Ba4AlNbO8 (P21/c), V_Al by ML-r²SCAN with HSE06 band edges (remark: further charges may be stable) => charge-state transition level (0/−) referenced to the VBM 1.7 eV
amorphous Sn78Zr15S7 oxide by ML-DFT-r2SCAN (remark: a learned potential made the glass) => zero-frequency dielectric constant 15
Cs3CrF7 (110) surface (Pbam), from the bulk band edges by ML-r²SCAN+U => E_vac − E_VBM 5.9 eV
Zr2TcCl (110) surface (Fm-3m) by an ML model of the study of adsorption in HSE06 (starting from r²SCAN's structures) => E_ads(H) from HSE06 -1.0 eV